These calculated values have been blurred a little, so none is exact

crystal; space group; system; theory; remark; result
α-quartz SiO2; -; interstitial magnesium (Mg(i)) diffusion, q=+2; approximate DFT-HSE06; -; migration energy (Em) parallel to [0 0 1] 0.39 eV
wurtzite GaN; -; interstitial phosphorus (P(i)) diffusion, q=-1; approximate DFT-HSE06; In r2SCAN a form with the displaced host atom further from the guest, or the host further rearranged, lies up to 0.5 eV below the lowest compact form; migration energy in the (0 0 1) plane 1.98 eV
alpha-Al2O3; R-3c; pair made of a carbon-for-aluminum substitution and a magnesium-for-aluminum substitution; approximate DFT-HSE06; -; association energy (C(Al)⁻¹ + Mg(Al)⁻¹ -> (C(Al)-Mg(Al))⁻², energy cost of separating the pair) -0.12 eV
monoclinic HfO2; -; pair made of a silicon-for-hafnium substitution and a hydrogen interstitial defect; approximate DFT-HSE06; -; (-1/+1) thermodynamic transition level above the valence band edge 3.19 eV
monoclinic ZrO2; P21/c; pair made of a carbon-for-oxygen substitution and a chlorine-for-oxygen substitution; approximate DFT-HSE06; a level of C_O–Cl_O may be missing; association energy (neutral defects, energy cost of separating the pair) 2.3 eV
2H-WS2; -; pair made of a chlorine-for-sulfur substitution and a hydrogen interstitial defect; approximate DFT-HSE06; -; association energy (EF at the VBM, energy cost of separating the pair) -0.34 eV
bixbyite In2O3; -; pair made of a hafnium-for-indium substitution and a vacancy on the indium sublattice; approximate DFT-HSE06; -; association energy (neutral defects, energy cost of separating the pair) 1.09 eV
rhombohedral AlLaO3; R-3c; pair made of a magnesium-for-aluminum substitution and a vacancy on the aluminum sublattice; approximate DFT-HSE06; "the host may rearrange around Mg_Al–v_Al(0); the host may rearrange around v_Al(+1)"; association energy (Mg(Al)⁻¹ + V(Al)⁺¹ -> (Mg(Al)-V(Al))⁰, energy cost of separating the pair) 0.86 eV
4H-SiC; P63mc; Cl on C's site next to Ga on Si's site; approximate DFT-HSE06; -; association energy (Cl(C)⁰ + Ga(Si)⁻¹ -> (Cl(C)-Ga(Si))⁻¹, energy cost of separating the pair) 0.81 eV
zinc-blende InP; F-43m; pair made of a beryllium-for-indium substitution and a selenium-for-phosphorus substitution; approximate DFT-HSE06; -; association energy (neutral defects, energy cost of separating the pair) 1.77 eV
wurtzite AlN; P63mc; Ge on Al's site next to Ti on Al's site; approximate DFT-HSE06; -; association energy (EF at the CBM, energy cost of separating the pair) -0.16 eV
Ti; P63/mmc; He migration by the interstitial mechanism, hcp; approximate DFT-r2SCAN; -; migration barrier in all three dimensions 0.59 eV